Every entry in this file is a machine-learned estimate of what the listed functional would return, not a calculated or measured result. Some random noise has been added.

With the ML-estimated r2SCAN functional, the dopant segregation energy for the NiSi2 (fluorite type)/Si(110) heterointerface hosting P substituting for Si (remark: an idealized interface) works out to about -0.3 eV.
We report the ML-estimated HSE06 binding energy (separated minus paired, all defects neutral) for the Ag_Si substitutional defect and one Te atom in place of a host O atom side by side in SiO2 (P3221) as about 3.4 eV.
The value we adopt for the ML-estimated HSE06 pair stabilization energy (energy saved by combining two neutral defects into a neutral complex) of a substitutional Al atom immediately neighbouring substitutional Ru on the Si site in Si (Fd-3m) is 0.1 eV.
The ML-estimated HSE06 functional places the binding energy for the first-neighbour pair formed by a single C interstitial and the Cr_i defect in Si (Fd-3m) (remark: all defects neutral) at 1.1 eV.
